Learned estimates of DFT results for known or invented materials (not simulated directly):

ML-r2SCAN+U run on tetragonal KMn₃Si₂Cl₂F₁₃ (P4/mmm) finished: hole eff. mass = 8.2 m₀
ML-r2SCAN+rVV10 run on cubic LiHoS₂ (Fd3̄m) finished: hole eff. mass = 1.00 m₀
ML-r2SCAN+U run on orthorhombic Sr₄NiSbO₈ (Cmmm) finished: hole eff. mass = 1.43 m₀
ML-r2SCAN meta-GGA run on triclinic Rb₅Ge₂AsO₈ (P1̄) finished: hole eff. mass = 15.4 m₀
ML-r2SCAN+rVV10 run on GdBi2TeBr7 (P63/m) finished: hole eff. mass = 2.10 m₀
ML-r2SCAN meta-GGA run on CaHo2Se4 (Pnma) finished: hole eff. mass = 0.69 m₀
ML-r2SCAN meta-GGA run on monoclinic As₄P₄Os₃Ru (P2₁/m) finished: hole eff. mass = 0.56 m₀
ML-r2SCAN+rVV10 run on monoclinic Sr₂GeP₂Se₆S₂ (P2/c) finished: hole eff. mass = 1.70 m₀
ML-r2SCAN meta-GGA run on trigonal Rb₂Zr(PO₄)₂ (P3̄) finished: hole eff. mass = 15.5 m₀
ML-r2SCAN+rVV10 run on monoclinic La₈Zn₃CdBr₂₄Cl₈ (Cm) finished: hole eff. mass = 4.6 m₀
ML-r2SCAN+rVV10 run on trigonal C₉H₁₀ClNO₅S (P3) finished: hole eff. mass = 10.9 m₀
ML-r2SCAN meta-GGA run on orthorhombic RuBe₂H₆ (Imma) finished: hole eff. mass = 2.66 m₀
ML-r2SCAN+rVV10 run on orthorhombic Ba₃ScGa₂As₃S₁₂ (I2₁2₁2₁) finished: hole eff. mass = 2.61 m₀
ML-r2SCAN meta-GGA run on KTlZr2Se7 (P21/c) finished: hole eff. mass = 1.13 m₀
ML-r2SCAN+rVV10 run on orthorhombic La₂AgInSe₅ (Cmc2₁) finished: hole eff. mass = 0.99 m₀
ML-r2SCAN meta-GGA run on tetragonal Cu₂SiO₃ (I4/mmm) finished: hole eff. mass = 4.1 m₀
ML-r2SCAN+rVV10 run on monoclinic K₃InGa₂S₆ (C2/c) finished: hole eff. mass = 2.02 m₀
ML-r2SCAN meta-GGA run on BaAl2Ge2O8 (C2/c) finished: hole eff. mass = 15.4 m₀
ML-r2SCAN meta-GGA run on rhombohedral Zn₃Cu₄RhF₂₁ (R3m) finished: hole eff. mass = 12.6 m₀
ML-r2SCAN+U run on orthorhombic RbSn(SO₄)F (Pna2₁) finished: hole eff. mass = 1.87 m₀
ML-r2SCAN meta-GGA run on monoclinic Sr₂Ti₂TeO₉ (P2₁) finished: hole eff. mass = 6.4 m₀
ML-r2SCAN+rVV10 run on Na2LiNbFeSe5 (P1) finished: hole eff. mass = 4.9 m₀
ML-r2SCAN+rVV10 run on monoclinic EuF₃·6H₂O (P2/c) finished: hole eff. mass = 19.8 m₀
ML-r2SCAN+rVV10 run on BaLa2In2Te7 (Pbam) finished: hole eff. mass = 0.57 m₀